Read every value below as a machine-learned estimate of what the stated method would give, not as a calculation or measurement. Some random noise has been added.

Surrogate HSE06 puts the neutral-pair binding energy for the Ca-on-Mo substitution in the first coordination shell of the Au_Mo substitutional defect in monolayer MoS2 at 0.9 eV.
Our surrogate HSE06 estimate of the binding energy (cost of moving the two defects far apart, all species neutral) for one Mo atom in an interstitial position adjacent to one Ti atom in place of a host Hf atom in hafnon, HfSiO4 is 2.00 eV.
The surrogate HSE06 result for the defect-pair binding energy (all species neutral, positive for attraction) of Au substituting for N and Bi on the N sublattice side by side in Si2N2O (Cmc21) is about 0.88 eV.
For an extra Zr atom between lattice sites and one Pt atom in an interstitial position on neighbouring sites in zircon, ZrSiO4, the surrogate HSE06 neutral-pair binding energy (positive when the pair is more stable than its separate neutral parts) is 2.51 eV.
With the surrogate HSE06 functional, the binding energy for substitutional Si on the Ga site in the first coordination shell of the H_i defect in GaAs (F-43m) (remark: all defects neutral) works out to 0.7 eV.
In the case of a pair of adjacent defects in monolayer WS2 comprising Ag at a site normally held by W and Sc at a site normally held by W, the pair dissociation energy (energy needed to split the neutral pair into isolated neutral defects) from surrogate HSE06 is 0.66 eV.
